Predictions of a model fitted to DFT for real and hypothetical materials (not calculations):

Q: What does ML-r²SCAN+rVV10 give for intermetallic PdBi2 (space group P4/mmm, #123)?
A: The bulk modulus is 74 GPa.